# Machine-learning estimates for possibly hypothetical materials (not first-principles results)

Sr₃Pt₂Se₄O₁₄ in P1̄, no. 2; ML-DD-r2SCANH with spin-orbit coupling; predicted band gap: 4.85 eV
MgGaSbTe in Pmn2₁, no. 31; ML-HSEsol; predicted band gap: 1.45 eV
Na9BiMo6O24 in R-3; ML-DFT-HSE06; predicted band gap: 4.69 eV
MgHg2Zn2Te5 in I-4m2; ML-HSEsol; predicted band gap: 1.22 eV
K2CsAs3O9 in P63/m; ML-DFT-HSE06; predicted band gap: 5.33 eV
silver magnesium cobalt fluoride (AgMgCoF₆) in P2₁, no. 4; ML-DFT-HSE06; predicted band gap: 1.80 eV
potassium barium niobium oxide (KBa₂Nb₄O₁₂) in I4/mmm, no. 139; ML-DFT-HSE06; predicted band gap: 0.00 eV
Ba₄CaLaFe₆O₁₆ in P4/mmm, no. 123; ML-DFT-HSE06; predicted band gap: 0.00 eV
SrCaDyBiO₆ in P1̄, no. 2; ML-DFT-HSE06 (remark: 4f levels left out); predicted band gap: 3.76 eV
silver gold sulfide (AgAu₃₁S₁₆) in R3̄m, no. 166; ML-DFT-HSE06; predicted band gap: 2.54 eV
magnesium nickel selenide (Mg₁₀Ni₃Se₁₆) in Pmmn, no. 59; ML-DFT-HSE06; predicted band gap: 0.55 eV
Cs2TlZr3O12 in C2/m; ML-DFT-HSE06; predicted band gap: 2.06 eV
CsNaFeAgCl₆ in Pba2, no. 32; ML-DFT-HSE06; predicted band gap: 2.43 eV
Ir2Au3 in I-4m2; ML-DFT-HSE06; predicted band gap: 0.00 eV
cesium sodium lanthanum bromide (Cs₃Na₂La₂Br₁₀) in P4/nmm, no. 129; ML-DFT-HSE06; predicted band gap: 0.00 eV
RbIr4CsAl2Ge in P4/nmm; ML-DFT-HSE06; predicted band gap: 0.00 eV
Hf₄Zr₈Ti₃Sn₉S₄₈ in Cc, no. 9; ML-DFT-HSE06; predicted band gap: 1.54 eV
La₈Sc₈PAsSe₂₀Br₂ in P1, no. 1; ML-G0W0 with spin-orbit coupling; predicted band gap: 2.10 eV
Lu₂Hf₂BeZnN₆ in I4̄2d, no. 122; ML-DD-r2SCANH with spin-orbit coupling; predicted band gap: 2.09 eV
NaBI₄ in I4̄, no. 82; ML-DFT-HSE06; predicted band gap: 4.10 eV
barium niobium oxide (Ba₂Nb₂O₇) in Fd3̄m, no. 227; ML-QSGW; predicted band gap: 4.03 eV
sodium yttrium bismuth selenide (Na₃Y₂BiSe₆) in C2/m, no. 12; ML-DFT-HSE06; predicted band gap: 3.03 eV
Ba2TaInSeS7 in C2/m; ML-HSEsol; predicted band gap: 1.83 eV
Mg₂ZnCdSn₄P₈ in P1̄, no. 2; ML-DFT-HSE06; predicted band gap: 1.73 eV
NaAgSiS₃ in C222₁, no. 20; ML-DFT-HSE06; predicted band gap: 3.21 eV
aluminum osmium oxide (AlOsO₄) in P2₁/c, no. 14; ML-DFT-HSE06; predicted band gap: 1.73 eV
cesium silver scandium fluoride (Cs₂AgScF₆) in Fm3̄m, no. 225; ML-DFT-HSE06; predicted band gap: 5.78 eV
Cd₂Si₉Bi₃Au₄ in P1̄, no. 2; ML-DFT-HSE06; predicted band gap: 0.00 eV
cadmium magnesium phosphide (CdMgP₄) in Pc, no. 7; ML-DFT-HSE06; predicted band gap: 2.13 eV
Lu₃InHg₃Te₇S₂ in P2₁, no. 4; ML-DFT-HSE06; predicted band gap: 1.46 eV
magnesium vanadium tin oxide (MgV₄Sn₃O₁₅) in Pnma, no. 62; ML-GW (G0W0@r2SCAN); predicted band gap: 2.00 eV
Ag₃PSe₃ in R3c, no. 161; ML-HSE06 with spin-orbit coupling; predicted band gap: 1.37 eV